Output of a DFT surrogate (not first-principles results)

formula; symmetry; case; method; remark; result
Sc6Y2H10Br11Cl3; P3m1; -; ML-r²SCAN+rVV10; -; electron band mass 3.8 m₀
ScNiBC; P4/nmm; (111) surface; ML-r2SCAN meta-GGA; -; surface energy γ 1.73 J/m^2
Zn2SnO4; Cmmm; Ag on Zn's site, in the growth that favours it most; ML-r²SCAN with HSE06 band edges; further charges may be stable; midgap formation energy 1.55 eV
C3TaB4; P3m1; (01-12) surface; ML-r2SCAN meta-GGA; -; surface energy γ 2.47 J/m^2
Mo2LaSbO9; C2/c; gallium substituting for antimony; an ML model of the study of a defect (r²SCAN, against HSE06's band edges); further charges may be stable; defect formation energy at mid-gap under the most favorable growth conditions 1.71 eV
crystalline HfW/amorphous ZrO2; -; -; ML-r2SCAN meta-GGA; a learned potential made the glass; unrelaxed work of separation 4.34 J/m^2
amorphous SiO2/HfO2 with an oxide layer of 75% Gd and 25% Cs; -; -; ML-r2SCAN meta-GGA; "a learned potential made the glass; this method failed a lab check; the HfO2 is largely crystalline"; ΔV_T -0.795 V
KErTa6Br18; P-31c; -; ML-r²SCAN+rVV10; -; hole mass 5.3 m₀
amorphous Se-S-Ga-Sn (22 at.% S, 21 at.% Ga and 13 at.% Sn, balance Se); -; -; ML-r²SCAN+rVV10; a learned potential made the glass; ρ 4.48 g cm⁻³
La8Sb3PTe4; R-3m; -; ML-r²SCAN+rVV10; -; plasma frequency 3.34 eV
C9H13NO10; P-1; -; ML-HSE06 hybrid DFT; -; predicted E_gap 4.17 eV
W2Sn3LiO9; P2/c; (010) surface; ML-r2SCAN meta-GGA; -; ionisation energy 4.80 eV